Estimates, from a fitted model

Columns: ML-estimated band gap [electron volts]; ML-estimated volume per atom [Å^3]; ML-estimated bulk modulus [GPa]; ML-estimated heat conductivity [W/(m K)]; ML-estimated enthalpy of formation [eV/atom]
Rb₂SnBr₃.₃Cl₂.₇ | 3.25, 31.7, 13, 0.65, -1.6
Sr2NiN2 | 1.13, 18.40, 70, 3.83, -0.70
Ho2S2.85Se0.15 | 2.66, 22.7, 80, 1.60, -2.3
Pb₂S₂C₇O₇ | 3.27, 15.91, 23, 1.31, -0.64
AgSiSe4As | 1.90, 24.3, 27, 0.55, -0.31
Li3GaAs2 | 1.48, 17.70, 44, 4.82, -0.69
Cs₀.₂Li₀.₈H₂ClO | 7.00, 13.79, 19, 1.02, -1.5
CeBaN₂ | 1.58, 18.57, 90, 3.80, -1.4
BeSiAs₂ | 1.70, 18.75, 90, 63, -0.29
Se₂AsAu | 1.03, 22.7, 46, 1.18, -0.09
MnTe₀.₃₈₅S₀.₁₆₅Se₀.₃₅Pd₀.₁ | 1.69, 23.0, 45, 1.40, -0.64
Cs0.92Rb0.08CaBr3 | 6.57, 37.1, 17, 0.63, -2.3
SnCa₂Te₄ | 0.78, 34.0, 27, 0.88, -1.1
InP₀.₉Sb₀.₁ | 1.12, 26.2, 66, 14.0, -0.32
Ba0.31Sr0.69ZrO3 | 5.22, 14.14, 150, 3.41, -3.7
PbSe₀.₈₇S₀.₁₃ | 0.22, 28.4, 52, 1.33, -0.49
Bi₂AgTe₃Cl | 0.49, 30.1, 36, 0.420, -0.35
Mn2MoSeS7 | 1.50, 21.7, 33, 2.44, -0.63
Zn0.5Hg0.5O | 2.40, 13.68, 80, 4.12, -1.0
SbBi₂Te₄ | 0.16, 33.3, 37, 1.14, -0.16
LaMo0.75W0.25N3 | 1.24, 13.26, 150, 5.2, -1.0
Cu0.635Ga0.62Ge0.375OS | 2.44, 16.84, 63, 2.16, -1.2
Cs₃AlS₀.₃Te₂.₇ | 2.77, 44.5, 13, 0.456, -1.2
Na₀.₅₄Ca₀.₄₈Mg₀.₄₆Ti₀.₅₂Si₂O₆ | 4.16, 11.69, 110, 3.07, -3.1
SiTiRh₀.₁Ru₁.₉ | 0.24, 13.28, 260, 10.6, -0.9
Cd2SeS0.12O0.88 | 1.56, 21.6, 69, 2.63, -1.0
Ce₅As₂S₉Cl₃ | 2.27, 24.3, 50, 0.99, -1.9
Li₀.₉Cd₀.₁₁Ga₀.₁Ge₁.₈₉N₃ | 3.58, 11.45, 140, 13.5, -0.48
Dy₂Sr₃P₄O₁₆ | 7.04, 13.00, 90, 1.62, -3.3
ErCsO₂ | 4.74, 18.17, 90, 2.08, -3.0
Mg₀.₀₅Be₀.₉₅SiAg₂Te₄ | 1.84, 27.3, 45, 0.88, -0.21
Li₁₀Si₃Sb₂S₃O₂₂ | 4.95, 11.35, 56, 1.63, -2.3